ML estimates (not calculations):

## Pd1 Si3 Ta2 in No. 194
ML-r2SCAN results
plasma frequency: 3.05 eV

## NbRh on AlAs(110)
ML-r2SCAN results
interfacial energy σ: 0.65 J/m2